Surrogate-model predictions

{"compound": "hexagonal La2O3", "space_group": "P-3m1", "system": "substitutional C impurity at the La site adjacent to a substitutional Si impurity at the La site", "method": "surrogate DFT-HSE06", "E_bind (C_{La}^{5-} + Si_{La}^{+} ⇌ (C_{La}–Si_{La})^{4-}, positive means attraction) [eV]": 1.27}
{"compound": "Ge", "system": "substitutional Sb impurity adjacent to an interstitial Cl atom", "method": "ML-DFT-HSE06", "remark": "shallow levels aren't counted", "transition level ε(2+/+) measured from the VBM [eV]": 0.33}
{"compound": "TiO2", "space_group": "P42/mnm", "system": "vanadium migration by the interstitial mechanism, rutile, charge +2", "method": "estimated DFT-r2SCAN", "migration barrier [eV]": 1.52}
{"compound": "bixbyite In2O3", "space_group": "Ia-3", "system": "Be on In's site next to Cu on In's site", "method": "estimated DFT-HSE06", "E_bind (Be_{In}^{-} + Cu_{In}^{0} ⇌ (Be_{In}–Cu_{In})^{-}, positive means attraction) [eV]": 0.61}